BaSn2Bi (space group Cm) | ML-HSE06 | predicted E_gap: 0.00 eV
TaBr4 (space group C2/m) | ML-HSE06+D3 | predicted E_gap: 1.87 eV
Ra2Mg2IrO6 (space group C2) | ML-HSE06 | predicted E_gap: 1.38 eV
Pb₂Cr₇O₁₈ (space group P1̄) | ML-HSE06 | predicted E_gap: 1.97 eV
N₁₈H₄₈Ge₅ (space group R3) | ML-HSE06 | predicted E_gap: 4.65 eV
Tb2Sc4Ga2MoPd3O18 (space group P21/c) | ML-HSE06 (remark: 4f levels left out) | predicted E_gap: 2.49 eV
Cs₇CaAg₆I₁₅ (space group Pca2₁) | ML-HSE06 | predicted E_gap: 3.44 eV
AgCdInS3 (space group I-42d) | ML-HSE06 | predicted E_gap: 1.56 eV
K3RbHf2Mg2S8 (space group P21/c) | ML-HSE06 | predicted E_gap: 2.71 eV
Zn₂InAl₂As₃Te₂ (space group Imm2) | ML-G0W0 with spin-orbit coupling | predicted E_gap: 1.95 eV
Ca₄H₅EuN₂O₇S (space group P2₁/c) | ML-HSE06 | predicted E_gap: 2.66 eV
SrInVO4 (space group C2/m) | ML-HSE06 | predicted E_gap: 2.74 eV
CaNi₂Si₃ (space group I4/mmm) | ML-HSE06 | predicted E_gap: 0.00 eV
In₃Ga₃As₂P₄ (space group I4̄2d) | ML-HSE06+D3 | predicted E_gap: 1.54 eV
Y₂ScInTe₆ (space group Cm) | ML-HSE06 | predicted E_gap: 0.96 eV
NaScAlZr₂N₅ (space group R3m) | ML-HSE06 | predicted E_gap: 1.91 eV
Li27Mg4Si21SnO11 (space group P-1) | ML-HSE06 | predicted E_gap: 0.13 eV
β-pentalithium aluminate | ML-HSE06 | predicted E_gap: 6.70 eV
Ba₃Pd₂O₇ (space group I4/mmm) | ML-HSE06 | predicted E_gap: 0.00 eV
NaUCl₆ (space group P3̄1c) | ML-HSE06 | predicted E_gap: 3.38 eV
Au₂Ga₂SiO₄ (space group P2₁/c) | ML-HSE06 | predicted E_gap: 0.04 eV
Cs3Hf3Ge2S6F9 (space group I-42m) | ML-HSE06 | predicted E_gap: 2.91 eV
Tm₁₀V₆Pt₄O₃₅ (space group Cmm2) | ML-HSE06 (remark: 4f levels left out) | predicted E_gap: 2.32 eV
AlRuO₃ (space group P6₃/mmc) | ML-DD-RSH-CAM with spin-orbit coupling | predicted E_gap: 2.48 eV
C₁₁H₁₂N₂O₃S (space group P1̄) | ML-HSE06 | predicted E_gap: 3.69 eV
Ca₄Te₂N (space group P2₁/c) | ML-HSE06 | predicted E_gap: 0.23 eV
RbScTe₂ (space group I4/mcm) | ML-HSE06 | predicted E_gap: 2.10 eV
Ca₅InTe₆ (space group C2/m) | ML-HSE06 | predicted E_gap: 0.04 eV
Ba₄SrBi₃O₁₂ (space group C2/m) | ML-HSE06 | predicted E_gap: 0.00 eV
Sr₃CoGe₄TeO₁₅ (space group P2₁/c) | ML-HSE06 | predicted E_gap: 3.37 eV
Mn₂TiS₆ (space group C2/m) | ML-HSE06 | predicted E_gap: 0.68 eV
Ag₂HgGeTe₄ (space group I4̄2m) | ML-HSE06 | predicted E_gap: 0.26 eV